| Formula | Space group | Theory | Estimated band gap [eV] |
|---|---|---|---|
| monoclinic Si17C18 | No. 8 | ML-DFT-r2SCAN | 2.26 |
| TiAgZn2 | P4/mmm | ML-DFT-PBEsol | 0.00 |